ML estimates for known or invented materials:

| Formula | Method | Remark | Hole barrier from the first layer into the second [eV] |
|---|---|---|---|
| SrHfO3/SrHf0.25Ti0.75O3, pseudomorphic on PbSnO3(001) | an ML model of a dielectric-dependent hybrid+SOC | this method failed a lab check | -0.67 |